Values estimated by a neural network

ML-DFT-r2SCAN run on Cu2Th3S7 [P1] finished: highest longitudinal-optic mode frequency at the Brillouin zone centre = 362 cm^-1
ML-r²SCAN+U run on In₅Cr₄O₁₂ [F4̄3m, no. 216] finished: volume per atom = 12 Å^3/atom
ML-DFT-r2SCAN run on Sc₃SnN [Pm3̄m, no. 221] finished: ε2 at 1.25 eV excluding the intraband (Drude) term = 22
ML-DFT-r2SCAN run on Zn₄Pd₅PtRh₃ [Pmn2₁, no. 31] finished: DOS at the Fermi level = 0.8 per eV per atom